| crystal | space group | theory | mean electron mass [m_e] |
|---|---|---|---|
| Na2CaMnBr6 | R3 | ML-r²SCAN+U+rVV10 | 10.3 |